ordered Al₁.₅Ga₁.₅Au₂ (space group Amm2); ML-r2SCAN, from the Fermi surface; mean plasma frequency: 5.81 eV
a-Te₄₆As₃₅Se₁₁Si₈; an ML model of a learned potential; density: 4.88 g/cm³
(112) TaNi₁₂FeZn₂ surface (space group I4/mmm); ML-RPBE; adsorption energy of N by RPBE: -0.43 eV
Ag₃AuIn₃O₈ (space group P-1); ML-r2SCANh; static permittivity: 9.3